Estimated by a model fitted to DFT

baddeleyite-type HfO2, P on the Hf sublattice immediately neighbouring N substituting for O by surrogate HSE06 → pair binding energy (N_O(-1) + P_Hf(-3) → N_O–P_Hf(-4)) -0.5 eV
4H-SiC (P63mc), Mo at a C site beside a Ge_C substitution by ML-HSE06 → pair binding energy (Ge_C(0) + Mo_C(0) → Ge_C–Mo_C(0)) 0.04 eV
bixbyite Y2O3, interstitial H paired with a Na interstitial by ML-HSE06 → charge-neutral pair binding energy 4.06 eV
α-Al2O3, Fe_Al substitution paired with a H atom at an interstitial site by surrogate HSE06 → binding energy when E_F lies at mid-gap 1.03 eV